Estimates for ideal, clean interfaces

{"compound": "C2/m CuAl(11-2) on Cmcm V2B3(010)", "method": "estimated r2SCAN+rVV10", "W_sep [J/m2]": 3.88}
{"compound": "orthorhombic CuSe2(101)/orthorhombic BaCeO3(010) stack", "method": "estimated r2SCAN+rVV10", "remark": "this method failed a lab check: work of separation", "W_sep [J/m2]": 0.79}